Machine-learning estimates, not calculations

compound, space group, system, theory, result
BeO, -, "O-site Br with an adjacent O vacancy [+1], wurtzite", ML-r2SCAN, energy barrier for diffusion (excluding formation) 5.13 eV
GaAs, F-43m, "C_int, q = -2, zinc-blende", surrogate HSE06, migration enthalpy 1.05 eV
ZnSe, F-43m, "+1 state of interstitial As, zinc-blende", ML-predicted r2SCAN, rate-limiting migration barrier 0.59 eV
SiO2, P3221, "As hopping via vacancies, α-quartz, on O's site, paired with a vacancy of O, charge +1", surrogate HSE06, migration barrier 4.04 eV
3C-SiC, -, C-site Cu with an adjacent C vacancy [-1], surrogate r2SCAN, kinetic barrier to long-range diffusion 4.41 eV
ZnTe, F-43m, "La substituting Zn and migrating via a Zn vacancy, q = -1, zinc-blende", surrogate r2SCAN, diffusion barrier 1.61 eV
θ-Al2O3, -, diffusing As interstitials in charge state +5, surrogate HSE06, migration barrier 2.43 eV
ZrO2, -, "O-site C with an adjacent O vacancy in the +2 charge state, monoclinic", estimated HSE06, hopping barrier for long-range diffusion 2.16 eV
Rh, Fm-3m, "Te_Rh with a neighbouring V_Rh, fcc", ML-estimated r2SCAN, migration barrier 1.83 eV
TiO2, -, "Cu on the Ti site paired with a Ti vacancy in charge state -6, rutile", ML-r2SCAN, diffusion barrier 1.6 eV
garnet Y3Al5O12, -, +2 state of Be_int, surrogate r2SCAN, diffusion barrier 0.89 eV
Si, -, "diffusing N interstitials [0], diamond-cubic", estimated r2SCAN, long-range migration barrier 1 eV
Ga2O3, -, "+1 state of B(i), β-phase", ML-predicted r2SCAN, hopping barrier for long-range diffusion 1.32 eV
ZnS, F-43m, "Hf migration by the interstitial mechanism, zinc-blende, charge +1", ML-predicted r2SCAN, long-range migration barrier 1.4 eV
SnO, -, "interstitially diffusing Ta in the 0 charge state, tetragonal", estimated r2SCAN, migration enthalpy 1.01 eV
zinc-blende CdTe, -, Ge_int^+1, surrogate HSE06, long-range migration barrier 0.66 eV
YOF, R-3m, "migration of interstitial arsenic, rhombohedral, charge -1", surrogate r2SCAN, rate-limiting migration barrier 1.19 eV
Sc2O3, Ia-3, "N migration by the interstitial mechanism, bixbyite, charge -1", ML-r2SCAN, kinetic barrier to long-range diffusion 1.54 eV
GaP, F-43m, "0 state of vacancy-assisted Se on P sites (with V_P), zinc-blende", ML-estimated r2SCAN, migration enthalpy 2.85 eV
HfO2, P21/c, "mobile interstitial Fe with charge 0, monoclinic", ML-predicted r2SCAN, migration barrier 2.33 eV
BAs, F-43m, "substitutional Ni on the B sublattice diffusing with a B vacancy [-2], zinc-blende", ML-HSE06, activation energy for migration 3.52 eV
TaC, -, "Hf_Ta with a neighbouring V_Ta, rock-salt", estimated r2SCAN, migration barrier 4.9 eV
GeO2, P42/mnm, "0 state of vacancy-mediated Se_O (V_O partner), rutile", ML-estimated r2SCAN, migration barrier 3.63 eV